Machine-learning estimates, not calculations

Formula, Theory, Remark, Ideal work of separation (W_sep) [J/m^2]
orthorhombic PdGe(101) deposited on tetragonal Ba₂HfS₄(001), ML-predicted r2SCAN+rVV10, this method failed a lab check: work of separation, 0.86
fcc Cu(110) deposited on half-Heusler YNiSb(110), ML-predicted r2SCAN+rVV10, this method failed a lab check: work of separation, 2.56
P63/mmc NiSb(10-10) on I4/mcm Mo2B(001), ML-predicted r2SCAN+rVV10, -, 2.72
Pm-3m TlBr(100) on P-3m1 CaMg2N2(0001), ML-predicted r2SCAN+rVV10, -, 0.35